Wherever a method is named below, the value is a machine-learned estimate of what it would give, not a calculation or measurement. Some random noise has been added.

Using estimated HSE06, we find that the neutral-pair binding energy for bulk 2H-WSe2 containing the B interstitial and one vanadium atom in place of a host W atom as nearest neighbours is 1.2 eV.
In the estimated HSE06 description of the vacancy-centred BiV cluster in germanium with the Co_i defect attached (remark: all defects neutral), the incremental interstitial binding energy is about 2.8 eV.
Q: What is the estimated HSE06 binding energy for a single vanadium interstitial next to the Ta interstitial in CdTe (F-43m) (remark: all defects neutral)? A: about 2.9 eV.
Result for the Al_i defect with substitutional Bi on the O site as its nearest neighbour in bixbyite Sc2O3, estimated HSE06 level, defect-pair binding energy (all species neutral, positive for attraction): 3.11 eV.
The neutral-pair binding energy (positive when the pair is more stable than its separate neutral parts) for germanium containing substitutional vanadium on the Ge site and a single Pd atom replacing Ge as nearest neighbours, according to estimated HSE06, is 0.9 eV.
Estimated HSE06 puts the neutral binding energy (referenced to the two isolated neutral defects, positive if pairing is favoured) for the first-neighbour pair formed by Zr occupying one Si site and substitutional Zn on the Ge site in SiGe, ordered as zinc blende (the real alloy is random) at about 1.1 eV.
The estimated r2SCAN+rVV10 functional places the separation energy per unit area (after relaxation, impurity kept on the side that minimizes the energy) for the Ca(111)/TiSi(210) (FeB structure) interface after the addition of 0.91 ML of N (remark: this method has passed no lab check, and failed one on pairs that react) at 2.2 J/m2.
